ML-r²SCAN+U and HSE06 predicts that Ba₄Ce₃Hf₂V₂Ga₂O₂₂ (P3̄1c, no. 163) has an ε_inf of 4.28.
ML-HSE06 predicts that BaB₅O₇H₃ (Cc, no. 9) has an ε_inf of 2.58.